1. Sr₃Be₂TiO₉ [Pmc2₁]: ML-r²SCAN+U C11 194 GPa
2. KCuSi₄Se₃ [P6₃/mmc]: ML-r²SCAN C11 117 GPa
3. Ba₂TiSe₄ [P2₁/m]: ML-r²SCAN+rVV10 C11 53 GPa
4. Heusler CeAg₂In: ML-r²SCAN C11 96 GPa
5. Ba3Y6BeTe13 [Cmcm]: ML-r²SCAN+rVV10 C11 72 GPa
6. Ti₂PdZr₄Se₁₂ [C2/m]: ML-r²SCAN+rVV10 C11 74 GPa
7. Mg₅Pd [P6̄2m]: ML-r²SCAN C11 94 GPa
8. Ca2PtRh4Ge3 [P-4m2]: ML-r²SCAN C11 178 GPa